ML estimates for possibly hypothetical materials (not calculations):

ML-HSE06 predicts that a Eu_Y center in NaY3Ag6Se2S6 [P-1] (remark: further charges may be stable) has a trap level Et − Ev (−1/0) of 0.82 eV.
ML-r2SCAN predicts that Au2BaGaTe4 [R3] has an estimated band-gap energy of 0.00 eV.
ML-r2SCAN+rVV10 gives TiN (001) on a Si-ended Mo3Si (110) (A15 type) substrate (remark: this method failed a lab check) an ideal work of separation of 1.83 J m⁻².
ML-r2SCAN+rVV10 predicts that Ge-Sb-Te-Se glass (16 at.% Sb, 16 at.% Te and 13 at.% Se, balance Ge) (remark: a learned potential made the glass) has a formation energy per atom (E_form) of 0.07 eV atom⁻¹.